Task: estimate the ML model of a dielectric-dependent hybrid+SOC result for the junction between LaAl0.75Y0.25O3 and KTaO3, (001) orientation, at the in-plane lattice constant of SrZr0.75Sn0.25O3 (remark: this method failed a lab check).
Answer: VBO (first layer relative to the second layer) -0.04 eV

Q: What does ML-HSE06 give for the (100) surface of Zn2V2O7 (P21/c) (from the bulk band edges)?
A: The IP is 9.06 eV.

Task: estimate the ML-r2SCAN+rVV10 result for WSe2(0001)/Ge(111) (remark: this method failed a lab check).
Answer: W_sep 0.44 J m⁻²

Task: estimate the ML-HSE06 result for Mg on In's site in In(SeO3)(OH) (P-1) (remark: further charges may be stable).
Answer: acceptor ionization energy (0/-) 0.90 eV

Q: What does an ML model of an optimally tuned hybrid with spin-orbit coupling give for monoclinic YNb2N3O2 (P21/c, monoclinic)?
A: The estimated energy band gap is 2.22 eV.

Q: What does ML-HSE06 give for the rhombohedral LiBe4N3(0001) surface (R-3m, rhombohedral) (from the bulk band edges)?
A: The IP is 3.48 eV.

Q: What does ML-r2SCAN give for Y2PdCu3Al4 (P-4m2)?
A: The estimated energy band gap is 0.00 eV.

Q: What does ML-r2SCAN+rVV10 give for KI(100)/tetragonal BaTiO3(110) (remark: this method failed a lab check)?
A: The W_sep is 0.47 J m⁻².

Q: What does ML-HSE06 give for Si on V's site in CaV2O6 (I4/mmm) (remark: further charges may be stable)?
A: The acceptor ionization energy (0/-) is 1.05 eV.

Task: estimate the ML-r2SCAN result for trigonal LiTlHfF6 (P-31c, trigonal).
Answer: effective mass of a hole (m*h) 1.40 m_0

Task: estimate the ML-r2SCAN+U result for orthorhombic CsV12Fe2Cl6F26 (Pnma, orthorhombic) (T/K = 300).
Answer: phonon thermal conductivity of the isotopically pure crystal 2.58 W/(m·K)

Q: What does ML-r2SCAN+rVV10 give for the tetragonal Ag2InAlTe4(102) surface (I-42m, tetragonal)?
A: The surface energy is 0.41 J m⁻².

Task: estimate the ML-r2SCAN with hybrid band edges result for 4H-SiC covered by Nd0.9In0.1O1.5 (remark: a learned potential made the glass; this method failed a lab check; 4f levels left out).
Answer: conduction band offset (CBO, the insulator minus the semiconductor) -0.53 eV

Task: estimate the ML-r2SCAN+rVV10 result for TiN(001) on CoSi(110) (FeSi structure) (remark: this method failed a lab check).
Answer: W_sep 1.66 J m⁻²

Task: estimate the ML-r2SCAN result for rhombohedral Sb4NiPt2 (R-3m, rhombohedral).
Answer: plasma frequency 5.11 eV

Q: What does ML-r2SCAN, quasi-harmonic to first order give for Y4Al4In2PRh (P4mm)?
A: The mean linear thermal expansion coefficient at 300 K from r2SCAN is 11.7 10⁻⁶/K.